Q: What does ML-r2SCAN give for Mg2Ti5Si2O16 [P1, #1]?
A: The CBM effective mass is 6.1 m0.

Q: What does ML-HSE06 with spin-orbit coupling where it matters, over all directions give for LiAs4IrSe5 [P-3, #147] (carriers: electrons)?
A: The CBM effective mass is 0.48 m0.